Surrogate-model predictions

formula  functional  remark  work of separation per unit area [J/m²]
tetragonal Sr$_{4}$P$_{2}$O (001) on a cubic potassium iodide (110) substrate  surrogate r2SCAN+rVV10  -  0.39
rhombohedral trinickel diselenide (10-11) on a cubic iridium (100) substrate  surrogate r2SCAN+rVV10  -  2.98
hexagonal yttrium fluorosulfide (10-10) on a rhombohedral KYS$_{2}$ (10-14) substrate  surrogate r2SCAN+rVV10  -  0.48
I4/mmm MoSi2(110) on Pm-3m NdHg(100)  surrogate r2SCAN+rVV10  -  2.73
P-6m2 MoP(0001) on P63/mmc Pm(0001)  surrogate r2SCAN+rVV10  -  3.67
monoclinic lanthanum niobate (010) on a tetragonal zirconium silicate (110) substrate  surrogate r2SCAN+rVV10  -  0.7
trigonal Sb$_{2}$Te (0001) on a hexagonal Pt$_{2}$B (0001) substrate  surrogate r2SCAN+rVV10  -  1.82
hexagonal tungsten carbide (11-20) on an orthorhombic NdRhO$_{3}$ (001) substrate  surrogate r2SCAN+rVV10  this method failed a lab check: work of separation  3.36
cubic germanium (110) on a cubic magnesium stannide (110) substrate  surrogate r2SCAN+rVV10  -  1.38
tetragonal barium molybdate (001) on a cubic aluminum phosphide (111)A substrate  surrogate r2SCAN+rVV10  -  0.88
Fm-3m Cu(111) on P42/mnm V8N(110)  surrogate r2SCAN+rVV10  -  3.67
cubic gold (100) on a tetragonal hafnium oxide (100) substrate  surrogate r2SCAN+rVV10  this method failed a lab check: work of separation  0.98
trigonal tantalum hemicarbide (01-11) on an orthorhombic CaPtO$_{3}$ (010) substrate  surrogate r2SCAN+rVV10  this method failed a lab check: work of separation  2.97
Pm-3m CoGa(111) on Fddd TiSi2(001)  surrogate r2SCAN+rVV10  -  4.2
cubic scandium fluoride (110) on an orthorhombic lanthanum indate (001) substrate  surrogate r2SCAN+rVV10  -  1.75
hexagonal ThIr$_{5}$ (0001) on a hexagonal aluminum diboride (0001) substrate  surrogate r2SCAN+rVV10  -  6.54